Predictions of a model fitted to DFT for real and hypothetical materials (not calculations)

YBaPt₂ (space group P4/mmm, No. 123) by ML-r2SCAN meta-GGA → longitudinal speed of sound 3.3 km s⁻¹
FeSnIrNi6 (space group P-31c) by ML-r2SCAN+U → longitudinal speed of sound 5.4 km s⁻¹
MgIr9In2 (space group P4/mmm) by ML-r2SCAN meta-GGA → longitudinal speed of sound 4.7 km s⁻¹
Ru₃Mo (space group Cmcm, No. 63) by ML-r2SCAN meta-GGA → longitudinal speed of sound 6.7 km s⁻¹
Sb₂Pb₄S₃ (space group P-3, No. 147) by ML-r2SCAN+rVV10 → longitudinal speed of sound 2.7 km s⁻¹
HoScAg₂Sn₂ (space group P4mm, No. 99) by ML-r2SCAN meta-GGA → longitudinal speed of sound 4.0 km s⁻¹
Hf2Rh3Pt3 (space group Pmmm) by ML-r2SCAN meta-GGA → longitudinal speed of sound 5.0 km s⁻¹
CuSiNi₂Ru₂Pt₂ (space group P4/mmm, No. 123) by ML-r2SCAN meta-GGA → longitudinal speed of sound 5.4 km s⁻¹
LaLiTi2O6 (space group Pmc21) by ML-r2SCAN meta-GGA → longitudinal speed of sound 6.9 km s⁻¹
Y₆Cr₃Ga₅Ni₄₂Ir₄ (space group P4/mmm, No. 123) by ML-r2SCAN meta-GGA → longitudinal speed of sound 5.5 km s⁻¹
Fe₅Ga₂Sb₂ (space group P4₂/m, No. 84) by ML-r2SCAN meta-GGA → longitudinal speed of sound 4.2 km s⁻¹
MgTi₅NiTe₅ (space group Pmmn, No. 59) by ML-r2SCAN+rVV10 → longitudinal speed of sound 3.9 km s⁻¹
BeSiAs₂ (space group I-42d, No. 122) by ML-r2SCAN+rVV10 → longitudinal speed of sound 6.4 km s⁻¹
Ti3Pt4PbO16 (space group P21/c) by ML-r2SCAN meta-GGA → longitudinal speed of sound 6.2 km s⁻¹
Y2OSe2 (space group Pnma) by ML-r2SCAN meta-GGA → longitudinal speed of sound 4.7 km s⁻¹
Y₅Zr₂GeSbAs₆ (space group P-6m2, No. 187) by ML-r2SCAN meta-GGA → longitudinal speed of sound 5.2 km s⁻¹